Machine-learning estimates, not calculations

1. ferroelectric orthorhombic HfO2, strontium in place of one hafnium atom beside a Lu_Hf substitution: estimated HSE06 (remark: shallow levels aren't counted) transition level below conduction band (-1/-3) 4.63 eV